Surrogate-model predictions

Compound, Case, Functional, Association energy for (B_Si–vanadium_i) (q = +1) formed from B_Si (q = -1) + vanadium_i (q = +2) (positive = bound) [eV]
Si, pair made of interstitial vanadium and a boron substitutional, ML-predicted hybrid DFT (HSE06), 0.96